Estimates for ideal, clean interfaces

[estimated r2SCAN+rVV10] K3AuO (110)/cubic ZnS (110) interface: work of separation (WoS) = 0.63 J m⁻²
[estimated r2SCAN+rVV10] I41md NbP(101) on P63/mcm Y5Si3(10-10): work of separation (WoS) = 2.99 J m⁻²
[estimated r2SCAN+rVV10] Nb (110)/TiAl-ended Ti3AlC (001) (antiperovskite type) interface (remark: this method has passed no lab check, and failed one on pairs that react): interfacial cleavage energy = 3.41 J m⁻²
[estimated r2SCAN+rVV10] AuSn (0001)/TiAl3 (101) interface: work of separation (WoS) = 2.95 J m⁻²
[estimated r2SCAN+rVV10] P63/mmc Tb(0001) on I-42m V3S(110): work of separation (WoS) = 2.98 J m⁻²
[estimated r2SCAN+rVV10] Sn (100)/Na2O (111) interface (remark: this method failed a lab check: work of separation): work of separation (WoS) = 0.44 J m⁻²
[estimated r2SCAN+rVV10] Nb3B2 (100)/TaN (10-10) (P-6m2) interface: work of separation (WoS) = 3.26 J m⁻²
[estimated r2SCAN+rVV10] P63/mmc Ti(0001) on Fm-3m La(100): work of separation (WoS) = 2.68 J m⁻²
[estimated r2SCAN+rVV10] Ta (110)/YVO4 (100) (zircon type) interface (remark: this method failed a lab check: a work of adhesion's change between two substrates): interfacial cleavage energy = 1.76 J m⁻²
[estimated r2SCAN+rVV10] VB (001)/NiB (110) interface: work of separation (WoS) = 6.2 J m⁻²
[estimated r2SCAN+rVV10] Ru (0001)/Nb2C (0001) (anti-CdI2 type) interface (remark: this method has passed no lab check, and failed one on pairs that react): interfacial cleavage energy = 5.84 J m⁻²
[estimated r2SCAN+rVV10] TaN (11-20) (P-6m2)/NaNO3 (0001) interface (remark: this method failed a lab check: work of separation): work of separation (WoS) = 3.41 J m⁻²